Estimates for ideal, clean interfaces

estimated r²SCAN+rVV10 predicts that Pm-3m Ti3AlC(100) on Fm-3m CaS(100) (remark: this method failed a lab check: work of separation) has a work of separation of 1.41 J/m².
estimated r²SCAN+rVV10 gives orthorhombic Ag2O3 (110) with an orthorhombic Sr2PdO3 (001) overlayer a work of separation of 2.16 J/m².
estimated r²SCAN+rVV10 gives hexagonal Ti2GaC (0001) with a L12-ordered CuAu3 (100) overlayer a work of separation of 4.29 J/m².
estimated r²SCAN+rVV10 gives Fm-3m Pd(110) on P-3m1 Ni2In3(01-11) a work of separation of 3.58 J/m².